Estimated by a model fitted to DFT

crystal & space group & case & method & result \\
\hline
ZrO2 & - & Cl on the O site paired with a O vacancy with charge -1, monoclinic & surrogate r2SCAN & hopping barrier for long-range diffusion 2.99 eV \\
La2O3 & P-3m1 & P on the O site paired with a O vacancy in the +3 charge state, hexagonal & ML-estimated HSE06 & rate-limiting migration barrier 1.43 eV \\